Task: estimate the ML-r2SCAN meta-GGA result for B2LuTi3 (P6/mmm).
Answer: transverse sound speed 3.63 km/s

Q: What does ML-r2SCAN meta-GGA give for Pb3Ho2Sn3S12 (Pmc21)?
A: The transverse sound speed is 2.28 km/s.

Q: What does ML-r2SCAN meta-GGA give for CoTi2V (Fm-3m)?
A: The transverse sound speed is 3.32 km/s.

Q: What does ML-r2SCAN meta-GGA give for MnRh4TaZn2 (P4/mmm)?
A: The transverse sound speed is 2.78 km/s.